Estimates, from a fitted model

# ML-estimated bulk modulus B [gigapascals]; ML-estimated point of fusion [kelvins]; ML-estimated thermal conductivity [W/(m K)]
Al0.23Fe0.77Se2H: 32.6, 853, 2.00
HoAgPb: 69, 1453, 2.10
NaEu(NiAs)4: 67, 1314, 13.6
Nb₄GeCo: 203, 1996, 11.8
Ta₀.₂Sr₀.₈Si: 58, 1663, 3.92
WFe6O12: 199, 1611, 5.3
Cu₀.₆₆Sr₀.₃₄: 49.3, 964, 61
Mg0.96Ba0.04Te2O5: 57, 1133, 2.35